At the ML-r²SCAN+rVV10 level, BaCu2SnSe3Te [P1] shows a hole effective mass of 0.73 m_0.
At the ML-r²SCAN+U+rVV10 level, orthorhombic K₂TcBr₄F₂ [#69] shows a hole effective mass of 2.24 m_0.
According to ML-r²SCAN+rVV10, triclinic C₁₂H₉ClO₃S₂ [#2] has a hole effective mass of 6.8 m_0.
According to ML-r²SCAN+U, tetragonal Ba₂AlWSe₆ [#139] has a hole effective mass of 1.37 m_0.
At the ML-r²SCAN+rVV10 level, cubic Tl₂SeBr₆ [#225] shows a hole effective mass of 1.63 m_0.
According to ML-r²SCAN+rVV10, orthorhombic Rb₂LiBaBr₅ [#36] has a hole effective mass of 4.9 m_0.
At the ML-r²SCAN+rVV10 level, rhombohedral Lu₆At₇S₂Cl₇ [#160] shows a hole effective mass of 1.21 m_0.
At the ML-r2SCAN level, rhombohedral SrSc₂SnO₆ [#146] shows a hole effective mass of 5.4 m_0.
At the ML-r²SCAN+rVV10 level, KLiThCl6 [P-31c] shows a hole effective mass of 13.2 m_0.
According to ML-r²SCAN+rVV10, Ba12Te3As2P4 [P1] has a hole effective mass of 1.95 m_0.
According to ML-r²SCAN+rVV10, monoclinic TiEuI₄ [#15] has a hole effective mass of 20.2 m_0.
At the ML-r²SCAN+rVV10 level, Hg2Te3AuIBr8 [P-4m2] shows a hole effective mass of 2.14 m_0.
At the ML-r2SCAN level, hexagonal K₂Rb₃Li₅S₅O₂₀ [#173] shows a hole effective mass of 24.4 m_0.
At the ML-r²SCAN+rVV10 level, orthorhombic RbTlAu₂I₄ [#23] shows a hole effective mass of 1.09 m_0.
According to ML-r2SCAN, monoclinic Rb₂Zn₃SiSn₆Br₂₂ [#8] has a hole effective mass of 2.12 m_0.
At the ML-r²SCAN+rVV10 level, tetragonal Hf₂ZrGeO₈ [#121] shows a hole effective mass of 2.47 m_0.
According to ML-r²SCAN+rVV10, orthorhombic Mg₂BiI [#71] has a hole effective mass of 0.52 m_0.
At the ML-HSE06 with spin-orbit coupling where it matters, averaged at 300 K, over all directions level, ZrGa2Si2Se2O7 [Pmc21] shows an average effective mass of holes with the HSE06 hybrid functional of 1.29 m_0.
At the ML-r2SCAN level, tetragonal NaPO₂N₂H₄ [#96] shows a hole effective mass of 6.0 m_0.
At the ML-r²SCAN+rVV10 level, tetragonal LiCd₂GaSe₄ [#82] shows a hole effective mass of 0.81 m_0.
At the ML-r2SCAN level, orthorhombic K₂TiO₂S [#63] shows a hole effective mass of 1.39 m_0.
At the ML-r2SCAN level, Ba2RuSbO6 [P21/c] shows a hole effective mass of 5.7 m_0.
At the ML-r²SCAN+U level, orthorhombic LaCoInO₅ [#55] shows a hole effective mass of 3.4 m_0.
At the ML-r²SCAN+rVV10 level, triclinic Si₁₂H₁₀Cl₂Y₆O₈ [#2] shows a hole effective mass of 1.18 m_0.
At the ML-r²SCAN+rVV10 level, monoclinic Si₉Ge₁₀H₂₄N₁₀O₁₄ [#15] shows a hole effective mass of 5.1 m_0.
At the ML-r²SCAN+rVV10 level, cubic KCl (potassium chloride) [#221] shows a hole effective mass of 1.62 m_0.
According to ML-r²SCAN+rVV10, monoclinic LiCrSnSe₄ [#6] has a hole effective mass of 0.81 m_0.
At the ML-r2SCAN level, monoclinic MgSeO₃·2H₂O [#14] shows a hole effective mass of 7.0 m_0.
At the ML-r²SCAN+U level, cubic HgCo₂O₄ [#227] shows a hole effective mass of 4.8 m_0.
According to ML-r²SCAN+rVV10, tetragonal CsK₂RbMg₄Bi₄ [#99] has a hole effective mass of 0.50 m_0.
According to ML-r²SCAN+rVV10, triclinic YScP₂Se₆ [#1] has a hole effective mass of 1.36 m_0.
At the ML-r2SCAN level, orthorhombic CaTa₂O₄ [#57] shows a hole effective mass of 0.58 m_0.